These calculated values have been blurred a little, so none is exact

When N on O's site next to a vacancy of O in polar orthorhombic HfO2 is calculated with approximate HSE06 (remark: a level of N_O–v_O may be missing), the transition level below conduction band (+1/0) is 2.24 eV.